Estimated by a model fitted to DFT

TiO₂ (101) [I4₁/amd] with an Al₂O₃ (011̄2) [R3̄c] overlayer
functional: estimated r2SCAN+rVV10
ideal work of separation (W_sep): 1.16 J/m²

P-421c Pd4Se(110) on R-3 BiI3(01-12)
functional: estimated r2SCAN+rVV10
remark: this method failed a lab check: work of separation
ideal work of separation (W_sep): 1.49 J/m²

Ir₂P (100) [Fm3̄m] with a C (0001) [P6₃/mmc] overlayer
functional: estimated r2SCAN+rVV10
ideal work of separation (W_sep): 0.8 J/m²

ZnP₂ (001) [P4₃2₁2] with a TaSb₂ (201̄) [C2/m] overlayer
functional: estimated r2SCAN+rVV10
remark: this method failed a lab check: work of separation
ideal work of separation (W_sep): 0.62 J/m²

BiI₃ (0001) [R3̄] with a GaSe (0001) [P6̄m2] overlayer
functional: estimated r2SCAN+rVV10
ideal work of separation (W_sep): 0.2 J/m²

Pd₃P₂S₈ (0001) [P3̄m1] with a Ge₂As₂Te₅ (0001) [P3̄m1] overlayer
functional: estimated r2SCAN+rVV10
ideal work of separation (W_sep): 0.17 J/m²

YbHg (100) [Pm3̄m] with a TiSi (110) [Pnma] overlayer
functional: estimated r2SCAN+rVV10
ideal work of separation (W_sep): 2.19 J/m²

Fm-3m Ag(100) on P-3m1 BaMg2Bi2(0001)
functional: estimated r2SCAN+rVV10
remark: this method failed a lab check: work of separation
ideal work of separation (W_sep): 1.22 J/m²

NbSe₂ (0001) [P6₃/mmc] with a Ni₂In₃ (011̄1) [P3̄m1] overlayer
functional: estimated r2SCAN+rVV10
ideal work of separation (W_sep): 1.16 J/m²

Cr₃C (011) [Pnma] with a NiSb₂ (010) [Pnnm] overlayer
functional: estimated r2SCAN+rVV10
ideal work of separation (W_sep): 3.07 J/m²

Nb (110) on top of GaN (112̄0)
functional: estimated r2SCAN+rVV10
remark: this method failed its lab check
separation work: 3.01 J/m²

Pd (001) on top of Zr-terminated Zr₂SnC (0001)
functional: estimated r2SCAN+rVV10
remark: this method has passed no lab check, and failed one on pairs that react
separation work: 5.39 J/m²

Rh₂S₃ (100) [Pbcn] with an ErAs (100) [Fm3̄m] overlayer
functional: estimated r2SCAN+rVV10
remark: this method failed a lab check: work of separation
ideal work of separation (W_sep): 1.26 J/m²

BeO (112̄0) [P6₃mc] with a Sm₂O₂Se (011̄1) [P3̄m1] overlayer
functional: estimated r2SCAN+rVV10
ideal work of separation (W_sep): 0.82 J/m²

P63/mmc AuSn(10-11) on Fm-3m YH2(111)
functional: estimated r2SCAN+rVV10
ideal work of separation (W_sep): 1.6 J/m²

KLaS₂ (0001) [R3̄m] with a LiZn (111) [Fd3̄m] overlayer
functional: estimated r2SCAN+rVV10
remark: this method failed a lab check: work of separation
ideal work of separation (W_sep): 0.76 J/m²